Properties predicted by machine learning for possibly hypothetical materials (not first-principles results).

Calculations on FeCuKF6 (space group #8) with ML-r²SCAN+U yield a phonon free energy at 200 K of 29.9 meV per atom.
With ML-r²SCAN+rVV10, we obtain for NpOCl4 (space group I4/m) a phonon free energy at 200 K of 5.8 meV per atom.
Calculations on molybdenum(IV) fluoride (MoF4) (space group #62) with ML-r²SCAN+rVV10 yield a phonon free energy at 200 K of 42.5 meV per atom.
With ML-DFT (r2SCAN), we obtain for NiSrO2 (space group #111) a phonon free energy at 200 K of 40.1 meV per atom.
Calculations on ZnPdF5 (space group C2/c) with ML-DFT (r2SCAN) yield a phonon free energy at 200 K of 32.3 meV per atom.
Calculations on AlLaGeO5 (space group #55) with ML-DFT (r2SCAN) yield a phonon free energy at 200 K of 67.1 meV per atom.
Calculations on Sc2Sr2O5 (space group #164) with ML-DFT (r2SCAN) yield a phonon free energy at 200 K of 44.1 meV per atom.
Calculations on BaSr3Ca2Ge12 (space group Pnma) with ML-DFT (r2SCAN) yield a phonon free energy at 200 K of -9.2 meV per atom.
Calculations on Co2LaO2C (space group #139) with ML-DFT (r2SCAN) yield a phonon free energy at 200 K of 47.1 meV per atom.
Calculations on yttrium cyanamide (Y2(CN2)3) (space group #12) with ML-DFT (r2SCAN) yield a phonon free energy at 200 K of 101.0 meV per atom.
With ML-DFT (r2SCAN), we obtain for Mn2RbS3 (space group #63) a phonon free energy at 200 K of 8.2 meV per atom.
With ML-r²SCAN+rVV10, we obtain for GeIrRu2Cl4O8 (space group P212121) a phonon free energy at 200 K of 51.0 meV per atom.
With ML-DFT (r2SCAN), we obtain for Y2TeO6 (space group #136) a phonon free energy at 200 K of 57.2 meV per atom.
With ML-DFT (r2SCAN), we obtain for Sn3SrO4F6 (space group #225) a phonon free energy at 200 K of 45.0 meV per atom.
With ML-r²SCAN+U, we obtain for PdCoNiO4 (space group #74) a phonon free energy at 200 K of 57.6 meV per atom.
With ML-DFT (r2SCAN), we obtain for distrontium stannate (Sr2SnO4) (space group #95) a phonon free energy at 200 K of 40.2 meV per atom.
Calculations on MnCoAc2O6 (space group #14) with ML-r²SCAN+U yield a phonon free energy at 200 K of 43.0 meV per atom.
With ML-DFT (r2SCAN), we obtain for lithium cyanate (LiOCN) (space group #160) a phonon free energy at 200 K of 101.5 meV per atom.
Calculations on KH3As4O12 (space group #1) with ML-DFT (r2SCAN) yield a phonon free energy at 200 K of 101.4 meV per atom.
Calculations on spinel Sc2ZnSe4 with ML-DFT (r2SCAN) yield a phonon free energy at 200 K of 5.3 meV per atom.
With ML-DFT (r2SCAN), we obtain for yttrium oxyselenide (Y2O2Se) (space group #164) a phonon free energy at 200 K of 35.0 meV per atom.
Calculations on MoSc3O6 (space group #206) with ML-r²SCAN+U yield a phonon free energy at 200 K of 61.5 meV per atom.
Calculations on NbZr4C5 (space group #139) with ML-DFT (r2SCAN) yield a phonon free energy at 200 K of 61.2 meV per atom.
Calculations on Hf3C (space group #166) with ML-DFT (r2SCAN) yield a phonon free energy at 200 K of 18.0 meV per atom.